## Co16Mo7N24Nb in No. 160
ML-r2SCAN, quasi-harmonic to first order results
r²SCAN orientation-averaged coefficient of linear thermal expansion at 300 K: 5.4 ppm/°C

## Ni2PtW in No. 25
ML-r2SCAN, quasi-harmonic to first order results
r²SCAN orientation-averaged coefficient of linear thermal expansion at 300 K: 8.5 ppm/°C

## Mg3Ta2O8 in Cmce
ML-r²SCAN results
direction-averaged coefficient of linear thermal expansion (CLTE) at 300 K: 7.0 ppm/°C

## gallium antimonate in No. 30
ML-r2SCAN, quasi-harmonic to first order results
r²SCAN orientation-averaged coefficient of linear thermal expansion at 300 K: 5.5 ppm/°C

## GaTaV6 in No. 12
ML-r2SCAN, quasi-harmonic to first order results
r²SCAN orientation-averaged coefficient of linear thermal expansion at 300 K: 8.0 ppm/°C

## double perovskite Ba2CaO6Te
ML-r²SCAN results
direction-averaged coefficient of linear thermal expansion (CLTE) at 300 K: 10.3 ppm/°C

## Br6KPaRb in No. 71
ML-r2SCAN, quasi-harmonic to first order results
r²SCAN orientation-averaged coefficient of linear thermal expansion at 300 K: 26.6 ppm/°C

## HfTa5C5 in C2/m
ML-r2SCAN, quasi-harmonic to first order results
r²SCAN orientation-averaged coefficient of linear thermal expansion at 300 K: 4.9 ppm/°C

## Ge7Ir3Mg7NbRh3 in No. 167
ML-r2SCAN, quasi-harmonic to first order results
r²SCAN orientation-averaged coefficient of linear thermal expansion at 300 K: 10.6 ppm/°C

## Cu7MgO8 in No. 8
ML-r²SCAN results
direction-averaged coefficient of linear thermal expansion (CLTE) at 300 K: 7.3 ppm/°C

## InN3Ti2 in No. 164
ML-r2SCAN, quasi-harmonic to first order results
r²SCAN orientation-averaged coefficient of linear thermal expansion at 300 K: 11.7 ppm/°C

## Fe2PtTa in No. 225
ML-r2SCAN, quasi-harmonic to first order results
r²SCAN orientation-averaged coefficient of linear thermal expansion at 300 K: 9.0 ppm/°C

## Fe3Ge2Sn in No. 191
ML-r²SCAN results
direction-averaged coefficient of linear thermal expansion (CLTE) at 300 K: 12.3 ppm/°C

## Ru4N in P-3m1
ML-r²SCAN results
direction-averaged coefficient of linear thermal expansion (CLTE) at 300 K: 6.7 ppm/°C

## BiNb6Sb in No. 200
ML-r2SCAN, quasi-harmonic to first order results
r²SCAN orientation-averaged coefficient of linear thermal expansion at 300 K: 7.3 ppm/°C

## Nd7Bi4 in C2/m
ML-r2SCAN, quasi-harmonic to first order results
r²SCAN orientation-averaged coefficient of linear thermal expansion at 300 K: 12.4 ppm/°C